Machine-learning estimates, not calculations

triiron silicide (100) on zinc germanium arsenide (100) / ML-r²SCAN+rVV10 (remark: this method failed a lab check: work of separation) / work of separation W_sep: 2.83 J m⁻²
triiron silicide (110) on thallium chloride (110) / ML-r²SCAN+rVV10 (remark: this method failed a lab check: work of separation) / work of separation W_sep: 0.95 J m⁻²
magnesium indium sulfide (100) on NdSF(001) / ML-r²SCAN+rVV10 / work of separation W_sep: 0.59 J m⁻²
YAg(110) on NaInSe₂(112̄0) / ML-r²SCAN+rVV10 (remark: this method failed a lab check: work of separation) / work of separation W_sep: 1.86 J m⁻²
P42/mnm CoGa3(001) on P-62m TaN(11-20) / ML-r²SCAN+rVV10 / work of separation W_sep: 2.4 J m⁻²
Co₂FeAl(110) on copper tantalum selenide (110) / ML-r²SCAN+rVV10 (remark: this method failed a lab check: work of separation) / work of separation W_sep: 1.29 J m⁻²
Im-3m K(110) on Fm-3m BaO(100) / ML-r²SCAN+rVV10 (remark: this method failed a lab check: work of separation) / work of separation W_sep: 0.22 J m⁻²
terbium arsenide (100) on scandium trialuminide (111) / ML-r²SCAN+rVV10 / work of separation W_sep: 1.45 J m⁻²